ML estimates (not first-principles results).

Formula & Symmetry & Theory & Result \\
\hline
ordered Sn$_{0.25}$Ge$_{0.75}$O & Pmn2$_1$ & ML-r²SCAN+rVV10 & D$_{calc}$ 4.92 g/cm³ \\
Na$_3$LiNb$_4$Si$_2$O$_{16}$ & P4bm & ML-r²SCAN+U shifted to the HSE06 gap & photon energy at which the direct absorption coefficient reaches 10 μm⁻¹ 5.01 eV \\